Rough figures, taken from calculations and perturbed at random.

For Ag$_{\mathrm{i}}$ diffusion in orthorhombic disilicon dinitride oxide (Cmc2$_1$, singly positive), the migration barrier (along [0 0 1]) expected from approximate DFT (r2SCAN) is about 0.5 eV.
Density functional theory with approximate DFT (r2SCAN) puts the transition level above valence band (+5/+3) for a P-on-Si substitution complexed with a N-on-O substitution in zirconium orthosilicate (I4$_1$/amd) (remark: N_O–P_Si(+5) may not be converged; the host may rearrange around N_O–P_Si(+3); the host may rearrange around N_O–P_Si(+5)) at about -0.56 eV.
For reference, the approximate DFT (r2SCAN) activation energy of diffusion for V$_{\mathrm{Ir}}$-mediated Mo$_{\mathrm{Ir}}$ diffusion in iridium is 4.9 eV.
Note that the approximate dielectric-dependent hybrid + SOC hole barrier from the first layer into the second for the PbSn$_{0.5}$Hf$_{0.5}$O$_3$/PbHfO$_3$ heterojunction, pseudomorphic on La$_{0.5}$Bi$_{0.5}$InO$_3$(001) is -0.3 eV.
Turning to Te on As's site next to interstitial H in zinc-blende GaAs (F-43m), the approximate hybrid DFT (HSE06) transition level above valence band (+2/0) amounts to 0.16 eV.
Checked the approximate DFT (r2SCAN) migration barrier (in all three dimensions) for In migration by the vacancy mechanism in TiN (Fm-3m, rock-salt, on Ti's site, paired with a vacancy of Ti) and got about 4.07 eV.
We report the approximate DFT (r2SCAN) migration barrier (along [0 0 1]) for Ti migration by the interstitial mechanism in HfO2 (Pca21, polar orthorhombic, charge +4) as 2.48 eV.
Our approximate PBE0 estimate of the binding energy (positive if they attract) (Hf_Ge(0) + Si_Ge(0) → Hf_Ge–Si_Ge(0)) for Hf on Ge's site next to Si on Ge's site in alpha-quartz GeO2 (P3121) is 0.20 eV.
Based on approximate r2SCAN with HSE06 band edges, the hole barrier for an YB$_2$/BAs (001) Schottky contact (remark: this method failed its lab check) is estimated at 0.58 eV.
For the binding energy (positive if they attract) (between neutral defects) of a Fe-on-Ga substitution complexed with a Cd-on-Ga substitution in gallium(III) nitride, approximate hybrid DFT (HSE06) yields about 0.22 eV.
With the approximate r2SCAN+rVV10 with HSE06 band edges functional, the conduction offset (film less substrate) for the hexagonal BN (0001)/trigonal BaMg$_2$Sb$_2$ (0001) heterojunction works out to about 0.95 eV.
